Estimated by a model fitted to DFT

| Formula | Symmetry | System | Method | Result |
|---|---|---|---|---|
| HfO$_2$ (hafnium dioxide) | Pca2$_1$ | $\mathrm{La_{Hf}}$–$\mathrm{Cu_{i}}$ pair | ML-predicted HSE06 | E$_{bind}$ (($\mathrm{La_{Hf}}$–$\mathrm{Cu_{i}}$)$^{••}$ from $\mathrm{La_{Hf}}^{×}$ + $\mathrm{Cu_{i}}^{••}$, positive means attraction) 0.54 eV |
| 3C-silicon carbide | F$\bar{4}$3m | $\mathrm{P_{Si}}$–$\mathrm{Sn_{C}}$ pair | ML-HSE06 | E$_{bind}$ (($\mathrm{P_{Si}}$–$\mathrm{Sn_{C}}$)$^{••}$ from $\mathrm{P_{Si}}^{•}$ + $\mathrm{Sn_{C}}^{•}$, positive means attraction) 0.05 eV |